| compound | symmetry | functional | result |
|---|---|---|---|
| RbAgHfF₆ | P312 | ML-HSE06 hybrid DFT | estimated least direct gap 5.34 eV |
| Cu₂ZnSiTe₂Se₂ | C2 | ML-r2SCAN meta-GGA | largest shear thickness coupling k2 0.1 % |
| Ba₇Ga₃CoSi₄ | C2/m | ML-r2SCAN meta-GGA | rms Fermi velocity 2.44 ×10⁵ m/s |
| Sr2CdGe2Se7 | C2/c | ML-r2SCAN meta-GGA | universal anisotropy index 0.51 |
| FePd₃Zn₁₂ | P4/mmm | ML-r2SCAN meta-GGA | size of the spin polarisation at Fermi level 1.5 % |
| GaSnP₄Ir₁₄ | P3m1 | ML-r2SCAN meta-GGA | highest plasma frequency 3.92 eV |
| Mg15HfBeSi15As24P8 | P1 | ML-r²SCANh | density 3.44 g/cm³ |
| Y₂ZrN₃ | P6₃/mmc | ML-r2SCAN meta-GGA | Young's modulus 318 GPa |